Machine-learning estimates, not calculations

ML-estimated r2SCAN+rVV10 gives Ir2P(111) on a Mo3Ga(111) substrate an interfacial work of separation of 5.12 J m-2. ML-estimated r2SCAN+rVV10 predicts that monoclinic BiVO4(010) on a CaCN2(01-12) substrate has an interfacial work of separation of 0.85 J m-2. ML-estimated r2SCAN+rVV10 gives the Zr-ended orthorhombic perovskite-type SrZrO3(101)–Ru(0001) interface (remark: this method failed a lab check: a work of adhesion's change between two substrates) an interfacial work of separation of 1.61 J m-2. ML-estimated r2SCAN+rVV10 predicts that Cmcm ZrSi2(010) on Pm-3n V3Si(100) has an interfacial work of separation of 4.3 J m-2.